# Surrogate-model predictions

When Au_{i} migration in Al6AgAu2 (R32, rhombohedral) (path: the easiest) is calculated with ML-r2SCAN on a learned potential's paths, the diffusion energy barrier is 0.92 eV. When KInAl2Te4 (I422, tetragonal) is calculated with ML-r2SCAN and HSE06, the electronic part of the relative permittivity (εel) is 7.50. When Na2Pt8Sb (Amm2, orthorhombic) is calculated with ML-r2SCAN, the heat of formation is -0.29 eV per atom. When the Ni3Ge/CdSe (000-1) interface is calculated with ML-r2SCAN with HSE06 band edges (remark: this method failed a lab check), the barrier height ΦBn is 0.11 eV. We ran ML-r2SCAN+rVV10 on TiAl3-type NbGa3 (001) on tetragonal Zr3Te (110), coincidence cell 2 (remark: this method failed a lab check) and found that its work of separation is 3.84 J/m^2. We ran ML-r2SCAN on Pd2AuSn2 (P-3m1, trigonal) and found that its αV/3 at 300 K is 15.7 ppm/°C. We ran ML-r2SCAN+rVV10 with HSE06 band edges on P6/mmm HfB2(11-20) on I41/amd ScPO4(110) (remark: this method failed a lab check) and found that its barrier height ΦBn is 1.82 eV. We ran ML-r2SCAN on ZnPdF6 (P-3, trigonal) and found that its electronic part of the relative permittivity (εel) is 3.35. When copper pyrovanadate (C2/c, monoclinic) is calculated with ML-HSE06, the estimated bandgap is 3.45 eV. We ran ML-r2SCAN on amorphous SiO2/HfO2 with a mixed-oxide dipole layer (75% Cs, 25% Tm) (remark: a learned potential made the glass; this method failed a lab check; the HfO2 is largely crystalline) and found that its shift in threshold voltage is -1.746 V. We ran ML-r2SCAN+rVV10 on cubic CdTe (111)B on fcc Ni (111) (remark: this method failed a lab check) and found that its work of separation is 1.82 J/m^2. We ran ML-r2SCAN+rVV10 on Si0.82Sr0.18O1.82 glass (remark: a learned potential made the glass) and found that its mass density is 2.71 g/cm^3. When HfPd/Al2O3, with 4.5 O/nm² at the interface is calculated with ML-r2SCAN (remark: a learned potential made the glass), the unrelaxed W_sep is 3.38 J/m^2. We ran ML-r2SCAN+rVV10 on InSe3 (P-1) (temperature: 300) and found that its mean κ_lat at 300 K with no phonon–isotope scattering (r2SCAN phonon BTE) is 1.12 W/m-K. We ran ML-r2SCAN+rVV10 on Si0.69B0.17P0.14O1.985 glass (remark: a learned potential made the glass) and found that its ΔE_form is -2.79 eV per atom. When a neutral iron vacancy (V_{Fe}) in YPd2Fe (Pnma, orthorhombic) (Fe-rich) is calculated with ML-r2SCAN, the ΔEf is 0.91 eV. When Ir3Zr on amorphous Al2O3 is calculated with ML-r2SCAN (remark: a learned potential made the glass; this method failed a lab check), the effective work function is 4.44 eV. We ran ML-r2SCAN+rVV10 on P0.47La0.41Zr0.12O2.03 glass (remark: a learned potential made the glass) and found that its mass density is 4.60 g/cm^3. When Mn7Ga32Si16W (C2/c) is calculated with ML-r2SCAN, the heat of formation is -0.01 eV per atom. When Ga6Sb10Se49Te35 glass is calculated with ML-r2SCAN+D3 (remark: a learned potential made the glass), the estimated bandgap energy with band tails omitted is 1.00 eV. We ran ML-r2SCAN on La3Si/Al2O3 (remark: a learned potential made the glass) and found that its unrelaxed W_sep is 3.04 J/m^2. We ran ML-PBEsol + spin-orbit coupling on tin (P6_3/mmc, hexagonal) and found that its ρ(300 K) is 14.0 μΩ cm. When La2Cu2O5 (P-1, triclinic) is calculated with ML-r2SCAN, quasi-harmonic to first order, the average linear CTE at 300 K (r2SCAN) is 9.7 ppm/°C. We ran ML-r2SCAN+U on the (010) surface of Ba4CuRuO8 (Cmmm) (from the bulk band edges) and found that its E_vac − E_VBM is 3.23 eV. When the ScCu/InAlP2 (001) interface is calculated with ML-r2SCAN with HSE06 band edges (remark: this method failed a lab check), the barrier height ΦBn is 0.80 eV. When a (001) slab of Sn4Ge4SeS7 (P2_1, monoclinic) is calculated with ML-r2SCAN, the E_vac − E_VBM is 4.95 eV. When bromine replacing selenium (Br_{Se}) in SrGe9Te4Se6 (P3m1, trigonal) is calculated with ML-HSE06 (remark: further charges may be stable), the (1+/0) thermodynamic transition level above the valence band edge is 0.88 eV. When PbTiO3 (P4mm) is calculated with ML-r2SCAN, the static relative permittivity is 46.5. We ran ML-r2SCAN+rVV10 on t-ZrO2 (100) on orthorhombic V2MoO8 (100) (remark: this method failed a lab check) and found that its work of separation is 1.64 J/m^2. When Ta0.48Al0.33Hf0.14Nb0.05O2.1 glass is calculated with ML-r2SCAN+rVV10 (remark: a learned potential made the glass), the ΔE_form is -3.16 eV per atom. We ran ML-r2SCAN on ordered MgTe0.25Se0.75 (Cc, monoclinic) and found that its static relative permittivity is 7.0. When B17C6Co77 glass is calculated with ML-r2SCAN (remark: a learned potential made the glass), the ΔE_form is 0.10 eV per atom.